Estimates, from a fitted model

Columns: ML-estimated ΔH_f [eV per atom]; ML-estimated Debye temperature [K]; ML-estimated elastic modulus E [GPa]; ML-estimated atomic volume [Å³]; ML-estimated shear modulus [gigapascals]
C₀.₉₅Os₀.₀₅I₃, 0.27 105 12.3 37 4.8
BrCl₃, -0.15 140 11.4 29 4.4
Nb₀.₅₈Ti₀.₄₂, -0.03 244 80 17.8 30
Sn₂PbSe₄, -0.45 166 40.2 27 16
CuAg3Se2 (I4132), -0.16 163 39.3 19.6 14
Sn₀.₉₄Bi₀.₀₆O₂, -1.9 527 248 12.0 100
NbAlCu, -0.32 423 217 14.8 80
K3Zn3HgF11, -2.6 323 66 14.4 26
Sn₂H, 0.07 177 37.1 22 14
NdCo₀.₉Zn₀.₁O₂.₉₈₅, -2.6 445 204 10.9 80
Ag₀.₇Sb₀.₃, 0.00 183 58 19.9 20
Tl₂S₃, -0.24 142 26.1 26 10
KReF₈, -2.3 204 26.1 14.4 10
Hf₄N, -0.9 271 205 18.1 80
Sr₂AlSbO₆, -2.9 591 265 11.7 110
RbYBr4 (P-6), -2.2 134 17.6 36 6.8